Task: estimate the ML-r2SCAN+rVV10 result for the rhombohedral Al3CuSc2(12-32) surface in R-3m.
Answer: surface energy γ 1.8 J/m2

Q: What does ML-r2SCAN+rVV10 give for the triclinic Ga2Si3O9(1-10) surface in P-1?
A: The surface energy γ is 1.1 J/m2.

Q: What does ML-r2SCAN give for the tetragonal Ir3Co(112) surface in P4/mmm?
A: The surface energy γ is 2.5 J/m2.

Task: estimate the ML-r2SCAN result for the hexagonal AgEuC(0001) surface in P6_3/mmc.
Answer: surface energy γ 0.9 J/m2

Q: What does ML-r2SCAN give for the (101) surface of Nb2CrPt9 in P4/mmm?
A: The surface energy γ is 2.2 J/m2.

Task: estimate the ML-r2SCAN result for the (110) surface of BaGa3 in I-4m2.
Answer: surface energy γ 0.7 J/m2

Q: What does ML-r2SCAN give for the monoclinic Fe4Mn2O9(010) surface in C2/c?
A: The surface energy γ is 1.2 J/m2.

Q: What does ML-PBEsol give for the (331) surface of TiGeGa2 in Fm-3m?
A: The surface energy γ is 0.7 J/m2.

Task: estimate the ML-r2SCAN+rVV10 result for the (110) surface of Ti2Sn3O10 in Cmm2.
Answer: surface energy γ 1.4 J/m2

Q: What does ML-r2SCAN give for the monoclinic Al6Sr13Si8O(10-1) surface in C2/m?
A: The surface energy γ is 0.7 J/m2.

Task: estimate the ML-r2SCAN result for the (31-3) surface of Mn2Pa3BiO11 in C2/c.
Answer: surface energy γ 0.8 J/m2

Task: estimate the ML-r2SCAN result for the orthorhombic BaSiSe3(103) surface in Pnma.
Answer: surface energy γ 0.3 J/m2